Estimates for ideal, clean interfaces

According to ML-predicted r²SCAN+rVV10, a film of CuGaO$_2$(11$\bar{2}$0) on MgAl$_2$C$_2$(0001) has a work of separation of 1.8 J/m2.